Sb6H14N2S9 (#15) was studied in ML-HSE, where its estimated band gap equals 2.53 eV.